Q: What does ML-r²SCAN+rVV10 give for the InBr homobilayer (remark: this method failed a lab check)?
A: The separation energy per unit area is 0.326 J m-2.